Estimated by a model fitted to DFT

1. ZnTe (space group F-43m), Ag on Zn's site next to Ti on Zn's site: ML-hybrid DFT (HSE06) (remark: shallow levels aren't counted) donor level (0/1+) above E_v 0.7 eV